# Estimates from a network trained on simulations for known or invented materials (not simulated directly)

PPt2Ga2 (P4/nmm) / ML-r2SCAN / imaginary dielectric function ε_2 (interband only) at 2 eV 14
monoclinic Au2F8Ni (C2/m, #12) / ML-HSE06 / estimated band gap including spin-orbit coupling 2.8 eV